Formula & Method & Remark & Mass density (ρ) [g/cc] \\
\hline
amorphous Fe66B15Ta15As4 & ML-DFT (r2SCAN) & a learned potential made the glass & 9.56 \\